Crystal	Symmetry	Case	Theory	Remark	Result
amorphous Nb86Te14 oxide	-	-	ML-r2SCAN with HSE06's shift	a learned potential made the glass; this method failed a lab check	predicted E_Tauc 3.96 eV
vanadium nitride on Cd2SeTe(110)	-	-	ML-r2SCAN	-	areal energy density of the interface 0.82 J/m^2
Sr3ScCoO6	R-3c, rhombohedral	-	ML-r2SCAN	-	mean linear CTE at 300 K 10.4 ppm/°C
Mn36Ga16Ni3Pd9	P2/m, monoclinic	(001) surface plane	ML-r2SCAN	-	surface energy per unit area 1.47 J/m^2
Ga0.625In0.375As/In0.25Al0.25Ga0.5As0.25Sb0.75 interface grown on GaSb(001)	-	-	ML-HSE06 + spin-orbit coupling	this method failed a lab check	conduction band offset of In0.25Al0.25Ga0.5As0.25Sb0.75 with respect to In0.375Ga0.625As 0.76 eV
Hf5Ir3	P63/mcm	-	ML-r2SCAN	-	mean linear CTE at 300 K 8.0 ppm/°C
amorphous Ge42As9Se18S31	-	-	ML-r2SCAN+D3	a learned potential made the glass	predicted E_gap (excl. tail states) 1.58 eV
α-In2Se3 monolayer (tetrahedral indium down) on a HfSiS electrode	-	-	ML-r2SCAN+rVV10	-	unrelaxed work of separation W_sep 0.29 J/m^2
GaAlAs2	P-4m2, tetragonal	gallium-site manganese	ML-r2SCAN with HSE06 band edges	further charges may be stable	(0/1−) thermodynamic transition level above the valence band edge 0.38 eV
amorphous alumina–Mg3Y interface	-	-	ML-r2SCAN	a learned potential made the glass; this method failed a lab check	gate electrode EWF 3.39 eV
TlNiP3O9	R3, rhombohedral	-	ML-HSE06	-	high-frequency dielectric constant 2.77
Y10Sn2MoRh7	P4/nmm, tetragonal	-	ML-r2SCAN	-	plasma energy 3.15 eV
amorphous Sc0.8Y0.2O1.5/molybdenum diselenide monolayer heterojunction	-	-	ML-r2SCAN with hybrid band edges	a learned potential made the glass; this method failed a lab check	conduction band offset (CBO, Sc0.8Y0.2O1.5 relative to MoSe2) 2.62 eV
SmZnAsO	R-3m, rhombohedral	-	ML-r2SCAN	-	r2SCAN electronic dielectric constant 8.6
Fr2CsRbAs6	Pna21, orthorhombic	at T = 300 K	ML-r2SCAN+rVV10	-	isotopically pure lattice thermal conductivity 0.256 W m⁻¹ K⁻¹
Fm-3m Pd(111) on F-43m AgI(111)B	-	-	ML-r2SCAN+rVV10 with HSE06 band edges	this method failed a lab check	E_c − E_F at the interface 1.15 eV